Sr30As6P9N5 (R3); ML-r²SCAN+rVV10; bulk modulus: 43.4 GPa
TlLiNaKF6 (P21); ML-r²SCAN+rVV10; bulk modulus: 44.8 GPa
PdIr4Sc5 (P4/mmm); ML-DFT (r2SCAN); bulk modulus: 164 GPa
Tb3Sb5O12 (I-43m); ML-DFT (r2SCAN); bulk modulus: 74 GPa